Machine-learned estimates follow: all values approximate what the named method would give, and none is a calculation or measurement. Some random noise has been added.

Using ML-predicted HSE06, we find that the neutral-state binding energy for the nearest-neighbour configuration of a single Na atom replacing W and one Bi atom in place of a host Se atom in monolayer WSe2 is 0.9 eV.
Applied to a single Sr atom replacing C adjacent to a substitutional S atom in C (Fd-3m), ML-predicted HSE06 gives the neutral-pair binding energy (positive when the pair is more stable than its separate neutral parts) as about 3.9 eV.
In ML-predicted HSE06, the binding energy (neutral pair relative to its separate neutral parts, positive if bound) associated with the W interstitial and one Ge atom in place of a host La atom on neighbouring sites in hexagonal La2O3 is 2.96 eV.
For Nb at an interstitial site adjacent to an extra Cl atom between lattice sites in 3C-SiC (remark: all defects neutral), the ML-predicted HSE06 pair binding energy is 1.2 eV.
If ML-predicted HSE06 is used for a single Se atom replacing O next to a single S atom replacing O in ZnO, the resulting binding energy (separated minus paired, all defects neutral) is about -0.52 eV.
For a complex of Fe on the Zr sublattice and Nb substituting for Zr at nearest-neighbour separation in monoclinic ZrO2, ML-predicted HSE06 gives the neutral-state binding energy as 4.30 eV.
The ML-predicted HSE06 defect-pair binding energy for the Ru_i defect as a nearest neighbour of the Pd_i defect in La2O3 (remark: all defects neutral) is 1.0 eV.
Q: What is the ML-predicted HSE06 defect-pair binding energy (all species neutral, positive for attraction) for the Br_O substitutional defect adjacent to S occupying one O site in LaAlO3? A: -0.34 eV.
Property: neutral binding energy (referenced to the two isolated neutral defects, positive if pairing is favoured); system: Au on the N sublattice paired with a single N vacancy at nearest-neighbour distance in Si2N2O; ML-predicted HSE06 value: 2.7 eV.
Based on ML-predicted HSE06, the pair dissociation energy (energy needed to split the neutral pair into isolated neutral defects) for a defect pair in SiO2 (P3221) with N substituting for O next to a single Pd interstitial is estimated at about 5.53 eV.
Q: What is the ML-predicted HSE06 binding energy (energy released when two neutral defects form a neutral pair) for the La-on-Ga substitution adjacent to the Sn-on-Ga substitution in Ga2O3 (C2/m)? A: 0.3 eV.
When P at a site normally held by Cu in the first coordination shell of a single Nb interstitial in cuprite Cu2O is treated with ML-predicted HSE06, the defect-pair binding energy (all species neutral, positive for attraction) is about 2.3 eV.
With exchange and correlation described by ML-predicted HSE06, the neutral-pair binding energy for an extra F atom between lattice sites with Al occupying one Ga site as its nearest neighbour in InGaZnO4 is about 1.29 eV.
As for the Ag-on-In substitution and the Zn vacancy side by side in crystalline InGaZnO4, with Ga and Zn ordered in rows (remark: all defects neutral), the defect-defect binding energy with ML-predicted HSE06 comes out at 0.3 eV.
The binding energy (drop in energy from two distant neutral defects to one neutral pair) obtained with ML-predicted HSE06 for substitutional Sr on the Zn site and the Sb-on-Se substitution side by side in zinc-blende ZnSe is 0.0 eV.
